Surrogate-model predictions

TiN(001) deposited on MgWO4(−111) by surrogate r2SCAN+rVV10 (remark: this method failed a lab check: a work of adhesion's change between two substrates) → interfacial work of separation 1.06 J m-2
SrCl2(110) covered by Ti3Se4(10-10) by surrogate r2SCAN+rVV10 (remark: this method failed a lab check: work of separation) → interfacial work of separation 0.89 J m-2
Li3P(10-10) covered by InP(111)A by surrogate r2SCAN+rVV10 → interfacial work of separation 1.19 J m-2
CoAl(110) deposited on Si-terminated RuSi(111) by surrogate r2SCAN+rVV10 (remark: this method has passed no lab check, and failed one on pairs that react) → interfacial work of separation 3.5 J m-2
4H SiC(0001)A covered by Cs2GeF6(111) by surrogate r2SCAN+rVV10 → interfacial work of separation 0.75 J m-2
P4/nmm BiOCl(001) on Fm-3m SrF2(110) by surrogate r2SCAN+rVV10 → interfacial work of separation 0.36 J m-2
BeTe(100) covered by Mo3Ge(100) by surrogate r2SCAN+rVV10 (remark: this method failed a lab check: work of separation) → interfacial work of separation 2.14 J m-2
NbIr3(111) covered by Fe(110) by surrogate r2SCAN+rVV10 → interfacial work of separation 5.3 J m-2
P63/mmc ScTe(10-13) on C2/m ZnV2O6(201) by surrogate r2SCAN+rVV10 (remark: this method failed a lab check: work of separation) → interfacial work of separation 2.77 J m-2
hexagonal La(0001) covered by Pt3Si(10-1) by surrogate r2SCAN+rVV10 → interfacial work of separation 3.94 J m-2
CuPN2(110) covered by NbAs(001) by surrogate r2SCAN+rVV10 (remark: this method failed a lab check: work of separation) → interfacial work of separation 3.48 J m-2
CuZn(110) on TiSi2(111) (C54 structure) by surrogate r2SCAN+rVV10 (remark: this method has passed no lab check, and failed one on pairs that react) → interfacial work of separation 2.32 J m-2
Ga(010) deposited on NbB(111) by surrogate r2SCAN+rVV10 (remark: this method has passed no lab check, and failed one on pairs that react) → interfacial work of separation 2.92 J m-2
monoclinic Ga2O3(100) covered by NbB2(11-20) by surrogate r2SCAN+rVV10 (remark: this method failed a lab check: work of separation) → interfacial work of separation 0.98 J m-2
V8N(110) covered by Be(0001) by surrogate r2SCAN+rVV10 → interfacial work of separation 3.72 J m-2
MgIn2S4(100) covered by ZrC(100) by surrogate r2SCAN+rVV10 (remark: this method failed a lab check: work of separation) → interfacial work of separation 1.04 J m-2
TbAs(100) covered by Zr3Te(100) by surrogate r2SCAN+rVV10 → interfacial work of separation 1.9 J m-2
PtTe(0001) covered by ZrW2(111) by surrogate r2SCAN+rVV10 → interfacial work of separation 2.67 J m-2
La2O2Te(101) covered by Na(110) by surrogate r2SCAN+rVV10 (remark: this method failed a lab check: work of separation) → interfacial work of separation 0.51 J m-2
Au(111) deposited on TaB(111) by surrogate r2SCAN+rVV10 (remark: this method has passed no lab check, and failed one on pairs that react) → interfacial work of separation 2.87 J m-2
MgI2(0001) covered by TaSe3(10-1) by surrogate r2SCAN+rVV10 (remark: this method failed a lab check: work of separation) → interfacial work of separation 0.18 J m-2
Sr(001) on Li2CO3(001) (zabuyelite structure) by surrogate r2SCAN+rVV10 (remark: this method failed a lab check: a work of adhesion's change between two substrates) → interfacial work of separation 0.58 J m-2
CsS(011) covered by Pd3S(110) by surrogate r2SCAN+rVV10 (remark: this method failed a lab check: work of separation) → interfacial work of separation 0.81 J m-2
SrCu2O2(101) covered by Pm(0001) by surrogate r2SCAN+rVV10 (remark: this method failed a lab check: work of separation) → interfacial work of separation 1.8 J m-2
Pm-3m TbMg(100) on P63/mmc Ti(10-11) by surrogate r2SCAN+rVV10 → interfacial work of separation 2.85 J m-2
GeSe(100) covered by RhTe(10-11) by surrogate r2SCAN+rVV10 (remark: this method failed a lab check: work of separation) → interfacial work of separation 1.28 J m-2
CuTe(001) covered by Mo3Ga(110) by surrogate r2SCAN+rVV10 → interfacial work of separation 2.04 J m-2
P6/mmm LaZn5(10-10) on P63/mmc CuS(0001) by surrogate r2SCAN+rVV10 → interfacial work of separation 2.34 J m-2
NbC(100) covered by ThSe(100) by surrogate r2SCAN+rVV10 → interfacial work of separation 1.54 J m-2
Pt3Sn(111) deposited on tetragonal zirconia-type ZrO2(101) by surrogate r2SCAN+rVV10 (remark: this method failed a lab check: a work of adhesion's change between two substrates) → interfacial work of separation 0.93 J m-2
rhombohedral LaAlO3(10-14) covered by OsAs2(010) by surrogate r2SCAN+rVV10 → interfacial work of separation 1 J m-2
InNbO4(110) covered by TaB2(10-11) by surrogate r2SCAN+rVV10 (remark: this method failed a lab check: work of separation) → interfacial work of separation 1.45 J m-2